Neural-network predictions for real and hypothetical materials

Compound  Symmetry  System  Theory  Remark  Result
Rh₂TaV₅  #115  -  ML-r2SCAN  -  shear modulus μ 113 GPa
AlVO3  Pnma  (101) surface, from the bulk band edges  ML-r²SCAN+U  -  IP 4.84 eV
Ba₂Na₂O₉Zr₃  #113  temperature: 300 K  ML-r2SCAN  -  isotope-pure lattice thermal conductivity (LTC) 1.96 W/m-K
Zr(0001) on MoN(10−10) (δ-MoN structure)  -  -  ML-r²SCAN+rVV10  this method failed a lab check  ideal work of separation 4.36 J m⁻²